crystal, symmetry, theory, imaginary part of the interband dielectric function at 0.75 eV
Cu9AgPdRh, "P4/mmm, No. 123", ML-r2SCAN meta-GGA, 42
MgIrAg2, "P4/mmm, No. 123", ML-r2SCAN meta-GGA, 27
Sc4ZnRu7, "P-3m1, No. 164", ML-r2SCAN meta-GGA, 68
Ni3AuAg2, "P4/mmm, No. 123", ML-r2SCAN meta-GGA, 45